1. GeTe(11-20) [R3m] contacted by IrO2(110) [P4_2/mnm]: ML-r²SCAN+rVV10 with HSE06 band edges (remark: this method failed a lab check) Φ_Bn 0.6 eV
2. Si(110) [Fd-3m] contacted by TiN(100) [Fm-3m]: ML-r²SCAN+rVV10 with HSE06 band edges (remark: this method failed a lab check) Φ_Bn 0.8 eV
3. R-3m LiPb(10-11) on P21/m ZrS3(001): ML-r²SCAN+rVV10 with HSE06 band edges (remark: this method failed a lab check) Φ_Bn 0.2 eV
4. CaPdF6(01-12) [R-3] contacted by WC(10-10) [P-6m2]: ML-r²SCAN+rVV10 with HSE06 band edges (remark: this method failed a lab check) Φ_Bn 0.9 eV
5. In4Se3(010) [Pnnm] contacted by Sb2Te(0001) [P-3m1]: ML-r²SCAN+rVV10 with HSE06 band edges (remark: this method failed a lab check) Φ_Bn 0.3 eV
6. Zn2V2O7(021) [C2/m] contacted by TaB2(10-12) [P6/mmm]: ML-r²SCAN+rVV10 with HSE06 band edges (remark: this method failed a lab check) Φ_Bn 0.3 eV
7. ZrO2(101) [P4_2/nmc] contacted by YSi2(001) [I4_1/amd]: ML-r²SCAN+rVV10 with HSE06 band edges (remark: this method failed a lab check) Φ_Bn 1.4 eV
8. K2O(111) [Fm-3m] contacted by Y3Ge5(010) [Fdd2]: ML-r²SCAN+rVV10 with HSE06 band edges (remark: this method failed a lab check) Φ_Bn 1.3 eV
9. BiVO4(010) [Pbcn] contacted by TaAs(103) [I4_1md]: ML-r²SCAN+rVV10 with HSE06 band edges (remark: this method failed a lab check) Φ_Bn 0.4 eV
10. YN(100) [Fm-3m] contacted by YPt3(100) [Pm-3m]: ML-r²SCAN+rVV10 with HSE06 band edges (remark: this method failed a lab check) Φ_Bn 0.1 eV
11. BaMg2P2(10-11) [P-3m1] contacted by In(101) [I4/mmm], fit 4: ML-r²SCAN+rVV10 with HSE06 band edges (remark: this method failed a lab check) Φ_Bn 0.5 eV
12. Ta2O5(110) [C2/c] contacted by Mn3Ga(112) [I4/mmm]: ML-r²SCAN+rVV10 with HSE06 band edges (remark: this method failed a lab check) Φ_Bn 1.2 eV
13. HfO2(101) [P4_2/nmc] contacted by PdGa(110) [P2_13]: ML-r²SCAN+rVV10 with HSE06 band edges (remark: this method failed a lab check) Φ_Bn 2.3 eV
14. I4/mcm TiSb2(101) on Pnna BiNbO4(010): ML-r²SCAN+rVV10 with HSE06 band edges (remark: this method failed a lab check) Φ_Bn 1.2 eV
15. CaTiO3(010) [Pnma] contacted by TaAs(001) [I4_1md], fit 4: ML-r²SCAN+rVV10 with HSE06 band edges (remark: this method failed a lab check) Φ_Bn 0.3 eV
16. Im-3m Na(111) on P-3m1 Ba3MgNb2O9(01-11): ML-r²SCAN+rVV10 with HSE06 band edges (remark: this method failed a lab check) Φ_Bn 0.1 eV